ML-GGA-PBEsol gives the (21-31) surface of Ag3BiSe4 (R-3) a surface formation energy of 0.36 J m⁻².
ML-r²SCAN predicts that ZrNbAl(110) (I41md) has a surface formation energy of 1.93 J m⁻².
ML-r²SCAN gives LaYAs2(210) (Pna21) a surface formation energy of 0.83 J m⁻².
ML-r²SCAN+rVV10 predicts that La2N(0001) (R-3m) has a surface formation energy of 0.71 J m⁻².
ML-r²SCAN+rVV10 predicts that the (001) surface of Sr5Ir4As4Br2F4 (P4/nmm) has a surface formation energy of 0.21 J m⁻².
ML-r²SCAN predicts that the (100) surface of ZrTa2O7 (P21/c) has a surface formation energy of 1.03 J m⁻².
ML-r²SCAN+D4 predicts that the (011) surface of TeS2 (P2/c) has a surface formation energy of 0.16 J m⁻².
ML-r²SCAN predicts that Mg2CdZnSe4(102) (I-42m) has a surface formation energy of 0.48 J m⁻².